Rb₃Tl₂Cl₉ (R-3c) | ML-r2SCAN+rVV10 | predicted direct band gap with SOC: 2.49 eV
Mg₃Tl₄Ga₂Te₃Au₄ (Cm) | ML-DFT-r2SCAN | reflectance dip wavelength: 517 nm
Ba₃Tm₂Ge₂Te₄Se₄ (P-1) | ML-r2SCAN+rVV10 | ν: 0.262
NaHoS₂ (R-3m) | ML-DFT-r2SCAN | ΔE to next CB: 2.75 eV
ZnAl₂Te₂S₂ (Pm) | ML-DFT-r2SCAN | predicted band-gap deformation potential dE_g/d ln V: 0.00 eV
La₂Pd₄Al₃Si (P-4m2) | ML-DFT-r2SCAN | cohesive energy Ec: 4.84 eV per atom
Li₂CoF₅ (C2/c) | ML-r2SCAN+rVV10 | bulk modulus B: 54 GPa
Ba₂Pd₃RuSb₄ (P-4m2) | ML-r2SCAN+rVV10 | maximum plasma energy ħω_p: 4.40 eV
AlCrSi (P-62m) | ML-DFT-r2SCAN | interband ε2 at 2 eV: 19.3
Sc₄MnZn₃ (P4/mmm) | ML-DFT-r2SCAN | TD: 377 K
SrCaSc₂O₅ (Pnma) | ML-DFT-r2SCAN | cohesive energy Ec: 6.43 eV per atom
Sr3Y6Fe3Co18Rh5 (C2) | ML-DFT-r2SCAN | bulk modulus B: 105 GPa
Y₆AgSn₂ (P-62m) | ML-DFT-r2SCAN | ρ0λ along the best axis: 14.0 ×10⁻¹⁶ Ω m²
K₂Rb₅O₂Br₃ (I4/mmm) | ML-DFT-HSE06 | predicted Eg^SOC: 1.89 eV
CuTi2O5 (P1) | ML-r2SCAN+U | site magnetic moment (max.): 0.69 μ_B
LuFe₂Ga (I4/mmm) | ML-DFT-r2SCAN | interband ε2 at 0.75 eV: 40.0